Machine-learning estimates, not calculations

Crystal; Theory; Remark; Result
Y2BiO2 (001)/TiPtGe (100); ML-predicted r2SCAN+rVV10; this method failed a lab check: work of separation; interface separation energy 2.57 J m-2
PbF2 (111)/InSe (0001) [P-6m2]; ML-predicted r2SCAN+rVV10; -; interface separation energy 0.31 J m-2
Fm-3m NaF(100) on P212121 GeF2(011); ML-predicted r2SCAN+rVV10; -; interface separation energy 0.38 J m-2
GeS (100)/BaTe2 (100); ML-predicted r2SCAN+rVV10; -; interface separation energy 0.4 J m-2
Nb (110)/KCl (001); ML-predicted r2SCAN+rVV10; this method failed a lab check: a work of adhesion's change between two substrates; work of interfacial separation per unit area 0.41 J m-2
Li (110)/MgF2 (100); ML-predicted r2SCAN+rVV10; this method failed a lab check: work of separation; interface separation energy 0.64 J m-2
Pt3Sn (111)/IrO2 (101); ML-predicted r2SCAN+rVV10; this method has passed no lab check, and failed one on pairs that react; work of interfacial separation per unit area 2.2 J m-2
TmMg (100)/TbAs (100); ML-predicted r2SCAN+rVV10; -; interface separation energy 2.15 J m-2
AgCoO2 (10-10)/Sr2Nb2O7 (010); ML-predicted r2SCAN+rVV10; -; interface separation energy 0.77 J m-2
ZrS (001)/BaTiF6 (10-10); ML-predicted r2SCAN+rVV10; this method failed a lab check: work of separation; interface separation energy 0.55 J m-2
Ima2 Ca2Al2O5(010) on P2/c InTaO4(010); ML-predicted r2SCAN+rVV10; -; interface separation energy 1.74 J m-2
Fd-3m Bi2Ru2O7(110) on P63/mmc MnBi(10-10); ML-predicted r2SCAN+rVV10; -; interface separation energy 1.71 J m-2
Cmcm ScGe(010) on P63/mmc Ti(10-11); ML-predicted r2SCAN+rVV10; -; interface separation energy 2.93 J m-2
V3B2 (201)/orthorhombic SrZrO3 (001); ML-predicted r2SCAN+rVV10; this method failed a lab check: work of separation; interface separation energy 2.63 J m-2
P2/c ScTaO4(110) on P42/nmc HfO2(100); ML-predicted r2SCAN+rVV10; -; interface separation energy 2.95 J m-2
TiSb2 (112)/NbBO4 (100); ML-predicted r2SCAN+rVV10; this method failed a lab check: work of separation; interface separation energy 1.61 J m-2
Ta2N (10-10)/KTbS2 (10-14); ML-predicted r2SCAN+rVV10; this method failed a lab check: work of separation; interface separation energy 1.67 J m-2
LaMg (100)/Bi (0001); ML-predicted r2SCAN+rVV10; -; interface separation energy 1.92 J m-2
cubic TaN (100)/CuAl (11-2); ML-predicted r2SCAN+rVV10; -; interface separation energy 2 J m-2
tetragonal YSi2 (001)/CaS (100); ML-predicted r2SCAN+rVV10; this method failed a lab check: work of separation; interface separation energy 0.7 J m-2
Pa-3 PdSb2(100) on Pm-3m Sc3InN(110); ML-predicted r2SCAN+rVV10; -; interface separation energy 2.23 J m-2
Ni3Se2 (01-12)/hexagonal NbN (10-10); ML-predicted r2SCAN+rVV10; -; interface separation energy 0.54 J m-2
P-3m1 HfTe2(0001) on P63/mmc AuSn(10-11); ML-predicted r2SCAN+rVV10; -; interface separation energy 0.58 J m-2
Pm-3m PdCu3(100) on R-3m Bi3Se4(0001); ML-predicted r2SCAN+rVV10; -; interface separation energy 1.64 J m-2
Pm-3m TiRe(110) on Fm-3m Yb(100); ML-predicted r2SCAN+rVV10; -; interface separation energy 2.62 J m-2
P63/mmc Ti3SiC2(10-12) on P63/mmc Ti2AlC(0001); ML-predicted r2SCAN+rVV10; -; interface separation energy 4.29 J m-2
TiAl (101)/Nb5Se4 (110); ML-predicted r2SCAN+rVV10; -; interface separation energy 1.94 J m-2
LuPd (100)/Ti (0001); ML-predicted r2SCAN+rVV10; -; interface separation energy 3.66 J m-2
NiAl (110)/B-terminated AlB2 (0001); ML-predicted r2SCAN+rVV10; this method has passed no lab check, and failed one on pairs that react; work of interfacial separation per unit area 3.17 J m-2
TiAl (001)/Ge (100); ML-predicted r2SCAN+rVV10; this method failed a lab check: work of separation; interface separation energy 4.04 J m-2
F-43m AlAs(110) on R-3m KErS2(10-14); ML-predicted r2SCAN+rVV10; -; interface separation energy 0.66 J m-2
PtGe (011)/LaPd3 (111); ML-predicted r2SCAN+rVV10; -; interface separation energy 2.42 J m-2